ML-r²SCAN predicts that Ag3CuIn4Zn16 (space group C2/m) has a plasma frequency of 5.98 eV.
ML-r²SCAN gives CaHf2Nb2YZn18 (space group P-3m1) an estimated band gap of 0.00 eV.